Please note that all values here are machine-learned estimates of the indicated method's results, not actual calculations or measurements. Some random noise has been added.

If you need the interfacial work of separation for the tin (100)/Mo-terminated dimolybdenum boride (001) interface with titanium at 3/4 monolayer coverage (remark: not checked against measurements), surrogate r2SCAN gives 2.57 J m-2.
We report the surrogate r2SCAN interfacial work of separation for an overlayer of thallium (0001) on α-cristobalite-type silica (001) with an amount of fluorine equivalent to 1/4 ML at the buried interface (remark: not checked against measurements) as 1.12 J m-2.
Evaluating the work of separation (relaxed separated slabs minus the joined interface, per unit area, with the impurity on its preferred side) for antimony (0001) bonded to Sr-terminated strontium molybdate(IV) (001) with phosphorus at an areal density of 13.5 nm^-2 in between (remark: not checked against measurements) with surrogate r2SCAN gives 0.1 J m-2.
The table lists the surrogate r2SCAN relaxed work of separation for ruthenium (0001) deposited over boron impurities at 1.3e15 cm⁻² on tetragonal zirconia-type hafnium oxide (001) (remark: not checked against measurements) as 1.50 J m-2.
Going by surrogate r²SCAN+rVV10, the relaxed separation work (lower of the values for leaving the impurity on the film or on the substrate) for the titanium nitride (001)/Ta-terminated Ta₂AlC (0001) interface after the addition of chromium at an areal density of 10.2 nm^-2 (remark: this method has passed no lab check, and failed one on pairs that react) should be about 3.76 J m-2.
Applied to titanium (0001) on aluminum fluoride (011̄2) with chlorine at a coverage of 0.60 ML trapped beneath the film (remark: not checked against measurements), surrogate r2SCAN gives the work of separation after relaxation as 0.1 J m-2.
The relaxed interfacial work of separation obtained with surrogate r2SCAN for an overlayer of tungsten (110) on magnesium oxide (001) with 1/4 ML of boron at the buried interface (remark: not checked against measurements) is 1.01 J m-2.
For a system consisting of a layer of nickel (111) on a substrate of aluminum nitride (101̄0) with 7.3 atoms of aluminum per square nanometre sandwiched between them (remark: this method failed its lab check), the surrogate r²SCAN+rVV10 relaxed work of separation (cost per unit area of detaching the film, with the impurity on the more favourable face) is 2.6 J m-2.
